According to ML-GGA-PBEsol, hexagonal ScCo₆Ge₆ (P6/mmm) has a density of 8.42 g/cm³.
According to ML-r2SCAN+rVV10, Si2Sn6BiSbSe2 (I41md) has a lowest plasmon of 14.8 eV.